The following values are all machine-learning estimates of the named functional's results, rather than calculations or measurements. Some random noise has been added.

The estimated r2SCAN+rVV10 prediction for the film-substrate work of separation (including relaxation, with the impurity remaining on the surface where it is more stable) of the Ta(110)-on-Ti5Si3(10-10) (Mn5Si3 structure) interface carrying a sheet density of 4.0e14 N atoms per cm² (remark: this method has passed no lab check, and failed one on pairs that react) is 4.30 J/m2.
What does estimated r2SCAN+rVV10 give for the relaxed work of separation (impurity left on the energetically preferred surface) of Co(0001) on TiN(110) (rock salt structure) with 1/4 ML of N trapped beneath the film (remark: this method has passed no lab check, and failed one on pairs that react)? about 2.6 J/m².
Applied to an interface holding 12.2 atoms/nm² of F between Au(001) and MnP-type NiGe(011) (remark: not checked against measurements), estimated r2SCAN gives the interfacial work of separation as about 0.27 J/m².
The estimated r2SCAN result for the relaxed film-substrate work of separation of Pt(001) bonded to GaPO4(01-12) (berlinite structure) with a sheet density of 6.0e14 N atoms per cm² in between (remark: not checked against measurements) is about 0.12 J/m².
The relaxed work of separation (cost per unit area of detaching the film, with the impurity on the more favourable face) that estimated r2SCAN assigns to the interface between Ca(111) and Al-ended 211 MAX-type Ti2AlC(0001) containing H at a dose of 3.1e14 cm^-2 (remark: not checked against measurements) is 1.5 J/m².
Next is Na(110) on B-ended MoB2(0001) (rhombohedral MoB2 structure) with C at an areal density of 7.1 nm^-2 between them (remark: not checked against measurements), where estimated r2SCAN puts the relaxed separation work at 1.6 J/m².
Density functional theory with estimated r2SCAN+rVV10 puts the relaxed work of adhesion for an interface holding an amount of F equivalent to 2.00 ML between K(110) and rock salt-type TaN(110) (remark: this method has passed no lab check, and failed one on pairs that react) at 1.3 J/m2.
The relaxed separation energy per unit area for an interface holding 6.7e14 N atoms per square centimetre between TiN(001) and HfO2(101) (tetragonal zirconia structure) (remark: not checked against measurements), according to estimated r2SCAN, is 0.8 J/m2.
With exchange and correlation described by estimated r2SCAN+rVV10, the relaxed separation energy per unit area for the Ir(111)/corundum-type In2O3(0001) junction incorporating a sheet density of 5.1e14 N atoms per cm² (remark: this method failed a lab check: a work of adhesion's change between two substrates) is about 0.8 J/m².
Using estimated r2SCAN, we find that the relaxed work of separation (impurity left on the energetically preferred surface) for an overlayer of Au(111) on B-ended TiB2(0001) (aluminium diboride structure) with 3.6 atoms/nm² of N at the buried interface (remark: not checked against measurements) is 0.48 J/m2.
The entry for Pt(111) on fluorite-type CeO2(111) with 2.2 Cl atoms per square nanometre where the two meet (remark: this method failed a lab check: a work of adhesion's change between two substrates) records the estimated r2SCAN+rVV10 relaxed interfacial work of separation as 0.5 J/m².
In the case of Pt(111) in contact with Li2SiO3(100) (lithium metasilicate structure) across an interface containing 1/2 ML of F (remark: this method failed a lab check: a work of adhesion's change between two substrates), the relaxed work of separation (cost per unit area of detaching the film, with the impurity on the more favourable face) from estimated r2SCAN+rVV10 is about 0.6 J/m2.
Estimated relaxed work of separation for Ga(010) on WSi-ended W5Si3-type W5Si3(110) with Zr at an areal density of 3.0 nm^-2 where the two meet (remark: not checked against measurements) (estimated r2SCAN): about 3.0 J/m².
The estimated r2SCAN+rVV10 prediction for the relaxed work of separation (impurity left on the energetically preferred surface) of NiAl(110) on LaScO3(100) (orthorhombic perovskite structure) with N at a dose of 7.7e14 cm^-2 between them (remark: this method failed a lab check: a work of adhesion's change between two substrates) is about 2.4 J/m².
This section concerns Ta(110) on B-type pentoxide-type Ta2O5(100) with 0.90 ML of Mg trapped beneath the film (remark: this method failed a lab check: a work of adhesion's change between two substrates), whose work of separation (relaxed separated slabs minus the joined interface, per unit area, with the impurity on its preferred side) in estimated r2SCAN+rVV10 is 2.69 J/m2.
In this work, the relaxed interfacial work of separation for the In(101)/α-cristobalite-type SiO2(101) interface with S at 0.89 monolayer coverage (remark: not checked against measurements) at the estimated r2SCAN level is 0.0 J/m².
Question: For rock salt-type TiN(001) covered first with H at 3.4 atoms per nm² and then with Nb(110) (remark: not checked against measurements), what is the work of separation in estimated r2SCAN? Answer: 1.80 J/m².
Evaluating the relaxed film-substrate work of separation for the Tl(0001)-on-rock salt-type TiC(001) interface carrying 1.0e15 O atoms per square centimetre (remark: not checked against measurements) with estimated r2SCAN gives 0.6 J/m2.
